Task: estimate the ML-r2SCAN+rVV10 result for BaTl2GeAu2SeS4 (P1, No. 1).
Answer: predicted bandgap energy 1.40 eV

Task: estimate the ML-r2SCAN+U result for NbBiLi4O6 (C2, No. 5).
Answer: predicted bandgap energy 3.02 eV

Q: What does ML-DFT-r2SCAN give for Sn5Ni5Nb4 (I-4, No. 82)?
A: The predicted bandgap energy is 0.58 eV.

Q: What does ML-DFT-r2SCAN give for In3CoCa3Si2 (R-3, No. 148)?
A: The predicted bandgap energy is 0.00 eV.